ML estimates for possibly hypothetical materials (not calculations):

ML-HSE run on CuIn31P31At [Cm] finished: estimated electronic band gap = 0.99 eV
ML-r2SCAN and r2SCAN+rVV10 run on RbLuPo2 [R-3m] finished: optical dielectric constant = 6.92